{"formula": "MgPd contact to AlN (101̄0)", "xc": "ML-r²SCAN", "specific interfacial energy [J m-2]": 2.02}
{"formula": "RhIn contact to InP (110)", "xc": "ML-r²SCAN", "specific interfacial energy [J m-2]": 0.69}
{"formula": "PtZn contact to CdZnTe₂ (110)", "xc": "ML-r²SCAN", "specific interfacial energy [J m-2]": 0.97}
{"formula": "Mo₃Ga contact to 4H-SiC (0001̄)", "xc": "ML-r²SCAN", "specific interfacial energy [J m-2]": 2.15}
{"formula": "CaSn₃ contact to AlGaAs₂ (001)", "xc": "ML-r²SCAN", "specific interfacial energy [J m-2]": -0.05}
{"formula": "Zr₃Au contact to AlGaN₂ (0001)", "xc": "ML-r²SCAN", "specific interfacial energy [J m-2]": -0.39}
{"formula": "YGa₆ contact to AlN (0001)", "xc": "ML-r²SCAN", "specific interfacial energy [J m-2]": 1.53}
{"formula": "Ta₃Sn contact to diamond (111)", "xc": "ML-r²SCAN", "specific interfacial energy [J m-2]": 3.11}